Rough figures, taken from calculations and perturbed at random

Task: estimate the approximate HSE06 result for the Hf_Al-Si_Al pair in α-Al2O3.
Answer: transition level above valence band (+2/0) 5.53 eV

Task: estimate the approximate HSE06 result for a complex of Si substituting for Hf and a single N atom replacing O at nearest-neighbour separation in monoclinic HfO2 (remark: N_O–Si_Hf(+5) can rearrange into a lower defect; N_O–Si_Hf(+4) has rearranged away from the named sites).
Answer: thermodynamic +5/+4 level above the valence band 0.77 eV

Q: What does approximate HSE06 give for C substituting for Ga next to In at a Ga site in hexagonal GaN?
A: The (+1/0) level measured from the valence band maximum is 2.92 eV.

Q: What does approximate HSE06 give for a nearest-neighbor pair of Mg replacing a Si atom and substitutional F on the O sublattice in α-quartz SiO2 (remark: F_O–Mg_Si(-3) may not be converged; at or just beyond a band edge in HSE06)?
A: The transition level above valence band (-1/-3) is 8.01 eV.